# Values estimated by a neural network for possibly hypothetical materials

Calculations on a (101)-oriented CaGd2O5Pt surface in P4/mbm (from the bulk band edges) with ML-HSE06 yield an E_vac − E_VBM of 5.07 eV.
Calculations on an Ir(111) coating on TiC(110) (rock salt type) with ML-r2SCAN+rVV10 (remark: this method failed a lab check) yield an ideal work of separation (W_sep) of 5.30 J m⁻².